Surrogate-model predictions

Q: What does ML-predicted r²SCAN+rVV10 give for Pm-3m NbRh3(110) on Pm-3m NbIr3(110)?
A: The ideal work of separation (W_sep) is 7.15 J m⁻².

Task: estimate the ML-predicted r²SCAN+rVV10 result for the V₂GaC(0001) [P6₃/mmc]/Pd₂B(101) [Pnnm] interface.
Answer: ideal work of separation (W_sep) 4.81 J m⁻²

Task: estimate the ML-predicted r²SCAN+rVV10 result for the TiW(100) [Fd-3m] [bcc (100)]/TaAs₂(10-1) [C2/m] interface.
Answer: ideal work of separation (W_sep) 3.44 J m⁻²

Task: estimate the ML-predicted r²SCAN+rVV10 result for Im-3m Li(111) on P63/mmc Na3P(0001) (remark: this method failed a lab check: work of separation).
Answer: ideal work of separation (W_sep) 0.93 J m⁻²

Task: estimate the ML-predicted r²SCAN+rVV10 result for the FeAl₃Si₂(100) [Pbcn]/Mo(110) [Im-3m] interface.
Answer: ideal work of separation (W_sep) 3.84 J m⁻²

Task: estimate the ML-predicted r²SCAN+rVV10 result for the Fe₄N(100) [Pm-3m]/TiN(100) [Fm-3m] interface.
Answer: ideal work of separation (W_sep) 3.11 J m⁻²

Task: estimate the ML-predicted r²SCAN+rVV10 result for the SrTiO₃(110) [Pm-3m]/CuInO₂(11-20) [R-3m] interface.
Answer: ideal work of separation (W_sep) 1.4 J m⁻²

Q: What does ML-predicted r²SCAN+rVV10 give for P63/mcm Nb5N6(10-12) on I4/mmm NbGa3(101)?
A: The ideal work of separation (W_sep) is 2.61 J m⁻².